About these data: all values are estimated by a machine-learned model of the named method and are neither calculated nor measured. Some random noise has been added.

The work of adhesion (energy per area to part the interface into relaxed surfaces, leaving the impurity where the energy is lower) obtained with estimated r2SCAN+rVV10 for an overlayer of Ta(110) on AlF3(10-10) (rhombohedral trifluoride structure) with S at 5.8 atoms per nm² at the buried interface (remark: this method failed a lab check: a work of adhesion's change between two substrates) is 0.30 J/m2.
Our estimated r2SCAN estimate of the interfacial work of separation for Sc2O3(110) (bixbyite structure) coated with Bi(0001), with a sheet density of 3.7e14 C atoms per cm² at the boundary (remark: not checked against measurements) is about 0.0 J/m².
In the estimated r2SCAN description of the CuZn(110)/N-ended tungsten carbide-type TaN(0001) boundary decorated with Cl at 0.46 monolayer coverage (remark: not checked against measurements), the work of adhesion (energy per area to part the interface into relaxed surfaces, leaving the impurity where the energy is lower) is 0.16 J/m2.
In this work, the relaxed work of separation for W-ended W2B(001) (CuAl2 structure) coated with Mg(0001), with S at an areal density of 4.9 nm^-2 at the boundary (remark: not checked against measurements) at the estimated r2SCAN level is 1.4 J/m².
Property: impurity-modified work of separation; system: the Cu(111)/rock salt-type LiF(110) boundary decorated with a sheet density of 1.3e15 O atoms per cm² (remark: this method failed a lab check: a work of adhesion's change between two substrates); estimated r2SCAN+rVV10 value: 0.8 J/m².
The estimated r2SCAN+rVV10 relaxed film-substrate work of separation for the Ti(0001)/NbO(110) (niobium monoxide structure) interface with 8.0e14 atoms/cm² of S (remark: this method has passed no lab check, and failed one on pairs that react) is 2.5 J/m².
The estimated r2SCAN+rVV10 data give the relaxed adhesion energy (work per area to split the interface, minimized over which surface keeps the impurity) for Ta2C(01-12) (anti-CdI2 structure) coated with Cr(110), with 3/4 ML of F at the boundary (remark: this method has passed no lab check, and failed one on pairs that react) as 1.0 J/m².
Based on estimated r2SCAN, the relaxed adhesion energy (work per area to split the interface, minimized over which surface keeps the impurity) for Ir(111) bonded to Ta2O5(111) (B-type pentoxide structure) with 1.0e15 N atoms per square centimetre in between (remark: not checked against measurements) is estimated at 0.5 J/m2.
The estimated r2SCAN+rVV10 value of the relaxed interfacial work of separation for the Tl(0001)/B-ended W2B(001) (CuAl2 structure) interface after the addition of 9.7e14 atoms/cm² of H (remark: this method has passed no lab check, and failed one on pairs that react) is 0.94 J/m².
The entry for the Al(111)/HfO2(101) (tetragonal zirconia structure) interface with 0.57 ML of N (remark: not checked against measurements) records the estimated r2SCAN separation energy per unit area (after relaxation, impurity kept on the side that minimizes the energy) as about 2.46 J/m2.
System: Ru(0001) on Zr-ended CaZrO3(010) (orthorhombic perovskite structure) with 1/4 ML of Al between them (remark: this method failed a lab check: a work of adhesion's change between two substrates); functional: estimated r2SCAN+rVV10; relaxed work of separation (cost per unit area of detaching the film, with the impurity on the more favourable face): 2.45 J/m².
[estimated r2SCAN+rVV10] The interfacial work of separation (both surfaces relaxed, impurity retained by the one that binds it more strongly) for Au(111) in contact with Co2Si-type Ni2Si(210) across an interface containing F at 5.6 atoms per nm² (remark: this method has passed no lab check, and failed one on pairs that react) is 0.9 J/m2.
What does estimated r2SCAN+rVV10 give for the relaxed film-substrate work of separation of Sn(100) on Al2O3(0001) (corundum structure) with a sheet density of 7.7e14 C atoms per cm² trapped beneath the film (remark: this method failed a lab check: a work of adhesion's change between two substrates)? about 1.0 J/m².
